According to ML-HSE06, Sr2LaSbO6 [Pc] has an ion-clamped dielectric constant of 3.6.
According to ML-r2SCAN, Ag5AlS4 [P-3m1, #164] has an electronic contribution to the dielectric constant from r2SCAN of 7.9.